Machine-learning estimates, not calculations

ML-r2SCAN+rVV10 gives tetragonal TiAl₃(001) on top of orthorhombic Ag₂GeO₃(001) (remark: this method failed a lab check: work of separation) a work of separation of 2.96 J m⁻². ML-r2SCAN+rVV10 predicts that Cu₃Au(111) on a V-terminated V₂AlC(0001) substrate (remark: this method has passed no lab check, and failed one on pairs that react) has a work of separation of 4.08 J m⁻². ML-r2SCAN+rVV10 gives Hf(0001) on SrF2(111) (fluorite structure) (remark: this method failed a lab check: a work of adhesion's change between two substrates) a work of separation of 0.79 J m⁻². ML-r2SCAN+rVV10 gives tetragonal Nb₅Si₃(101) on top of orthorhombic AlGaN₂(100) [wurtzite (11-20)] (remark: this method failed a lab check: work of separation) a work of separation of 2.87 J m⁻². ML-r2SCAN+rVV10 gives Pbcn Mo2C(010) on P-31m PbSb2O6(10-11) (remark: this method failed a lab check: work of separation) a work of separation of 2.98 J m⁻². ML-r2SCAN+rVV10 predicts that Ce(001) on a PdCoO₂(01−12) substrate (remark: this method has passed no lab check, and failed one on pairs that react) has a work of separation of 3.73 J m⁻². ML-r2SCAN+rVV10 gives cubic Cu(111) on top of hexagonal TaSi₂(0001) a work of separation of 3.54 J m⁻². ML-r2SCAN+rVV10 gives tetragonal NbP(001) on top of tetragonal V₃S(110) a work of separation of 3.82 J m⁻². ML-r2SCAN+rVV10 gives Pm-3m NiAl(110) on Pnma PtSi(101) a work of separation of 2.96 J m⁻². ML-r2SCAN+rVV10 predicts that tetragonal Sn(101) on top of cubic BAs(111)B (remark: this method failed a lab check: work of separation) has a work of separation of 1.64 J m⁻². ML-r2SCAN+rVV10 predicts that cubic TaIr₃(111) on top of cubic Ta(111) has a work of separation of 4.88 J m⁻². ML-r2SCAN+rVV10 gives Ce(001) on a Mg-terminated MgB₂(0001) substrate (remark: this method has passed no lab check, and failed one on pairs that react) a work of separation of 1.88 J m⁻². ML-r2SCAN+rVV10 gives orthorhombic Ni₃B(010) on top of orthorhombic TaB(001) a work of separation of 6.05 J m⁻². ML-r2SCAN+rVV10 gives SiO₂(001) [P4₁2₁2] on top of cubic MgTe₂(100) a work of separation of 1.66 J m⁻². ML-r2SCAN+rVV10 gives hexagonal BaAg₅(10-10) on top of cubic BaO(100) (remark: this method failed a lab check: work of separation) a work of separation of 0.66 J m⁻². ML-r2SCAN+rVV10 gives cubic ErMg(100) on top of cubic NbRuSb(100) (remark: this method failed a lab check: work of separation) a work of separation of 2.89 J m⁻². ML-r2SCAN+rVV10 gives Zn(0001) on BaO-ended BaTiO3(001) (cubic perovskite structure) (remark: this method failed a lab check: a work of adhesion's change between two substrates) a work of separation of 0.58 J m⁻². ML-r2SCAN+rVV10 predicts that orthorhombic BaCl₂(001) on top of orthorhombic SrCaGe(001) has a work of separation of 0.91 J m⁻². ML-r2SCAN+rVV10 gives hexagonal MoP(10-11) on top of hexagonal NbB₂(11-20) a work of separation of 3.59 J m⁻². ML-r2SCAN+rVV10 gives cubic ZrMo₂(111) on top of hexagonal BeO(0001)B (remark: this method failed a lab check: work of separation) a work of separation of 2.87 J m⁻². ML-r2SCAN+rVV10 gives Pb(001) on a MoO₂(100) substrate (remark: this method has passed no lab check, and failed one on pairs that react) a work of separation of 0.66 J m⁻². ML-r2SCAN+rVV10 gives CuAu(101) on a LaPO₄(001) substrate (remark: this method failed a lab check: a work of adhesion's change between two substrates) a work of separation of 0.7 J m⁻². ML-r2SCAN+rVV10 predicts that P4/nmm InBi(102) on Cmcm Zr3AlN(021) has a work of separation of 2.18 J m⁻². ML-r2SCAN+rVV10 predicts that Fm-3m Rb2TeCl6(100) on Pna21 ZnSiN2(010) has a work of separation of 0.43 J m⁻².